Cs2YScS4 [P2/m, #10] by ML-r2SCAN+rVV10 -> hole effective mass mp* 0.9 m_e
BaCaTiO4 [P21/m], temperature: 300 by ML-DFT (r2SCAN) -> Tr(κL)/3 of the isotopically pure material at 300 K (BTE, r2SCAN functional) 1.5 W m⁻¹ K⁻¹
InP/MgSe heterostructure, pseudomorphic on InAs(001) by ML-HSE06 + SOC (remark: this method failed a lab check) -> conduction band step from the first layer to the second layer 0.9 eV
GaInSb2 [P-4m2], In and Ga on each other's sites, charge: 0 by ML-DFT (r2SCAN) -> formation energy of a close antisite pair -0.1 eV
AlZn2Ni15Ge24Pd [Pm, #6] by ML-DFT (r2SCAN) -> B0 127 GPa
amorphous Te20Si16Se64 by ML-r2SCAN+rVV10 (remark: a learned potential made the glass) -> elastic modulus 13 GPa
TaTi3 (210) [Pm-3n, #223] by ML-DFT-PBEsol -> WF 3.9 eV
YGa(BO3)2 [C2, #5] by ML-DFT (r2SCAN) -> low-frequency dielectric constant 10
Zr3Sn3Ge4O20 [P-4, #81] by ML-r2SCAN+rVV10 -> shear modulus 85 GPa
Li2HgSiSeS3 [Cm], neutral Se vacancy, Se-rich by ML-hybrid DFT (HSE06) -> formation energy 2.1 eV
monolayer MoSe2–amorphous Ta0.6Dy0.4O1.8N0.2 interface by ML-r2SCAN with hybrid band edges (remark: a learned potential made the glass; this method failed a lab check; 4f levels left out) -> conduction band step from the semiconductor to the insulator 1.5 eV
BaZnO2(01-12)/tetragonal BaTiO3(100) junction by ML-r2SCAN+rVV10 with HSE06 band edges -> valence band step from the substrate to the film 0.3 eV
RbTcO4 (100) [Pbcn, #60] by ML-DFT (r2SCAN) -> ionization potential (IP) 7.5 eV
amorphous Si1O1.45N0.36 on GaSb by ML-r2SCAN with hybrid band edges (remark: a learned potential made the glass; this method failed a lab check) -> conduction band step from the semiconductor to the insulator 3.6 eV
Li7Zn [Im-3m], Zn and Li on each other's sites, charge: 0 by ML-DFT (r2SCAN) -> formation energy of a close antisite pair 0.3 eV
V(110) on Ti-terminated Ti5Si3(0001) (Mn5Si3 type) by ML-r2SCAN+rVV10 (remark: this method failed a lab check) -> work of interfacial separation per unit area 4.0 J m⁻²